# Values estimated by a neural network for possibly hypothetical materials (not first-principles results)

crystal	functional	interface energy [J/m²]
IrSi deposited on Ga$_{2}$AsP(001)	ML-DFT-r2SCAN	1.40
PtCoO$_{2}$ deposited on BP(001)	ML-DFT-r2SCAN	-1.90
FeB4 on BAs(001)	ML-DFT-r2SCAN	1.83
YRh$_{2}$ deposited on O-terminated diamond(100)	ML-DFT-r2SCAN	-3.78
ScSn2 on AlGaSb2(001)	ML-DFT-r2SCAN	0.19
Pt$_{3}$Pb deposited on In$_{2}$AsP(110)	ML-DFT-r2SCAN	-0.43
Zr$_{3}$Au deposited on CdZnTe$_{2}$(001)	ML-DFT-r2SCAN	0.04
Ag$_{3}$Sn deposited on Si(110), with Sr segregation	ML-DFT-r2SCAN	0.57